Y15MnO16(O2)8 (space group Cm), (11-2) surface
functional: ML-r2SCAN meta-GGA
surface formation energy: 0.96 J/m2

monoclinic O$_{7}$SiTa$_{2}$ (space group P2$_{1}$)
functional: ML-r²SCAN+rVV10
hole mass: 4.0 m₀

Zn2CdTe2Se (space group P3m1)
functional: ML-r²SCANh
predicted band-gap energy: 1.68 eV

orthorhombic C$_{4}$Er$_{3}$Ru (space group Immm)
functional: ML-r2SCAN meta-GGA
plasma frequency: 2.97 eV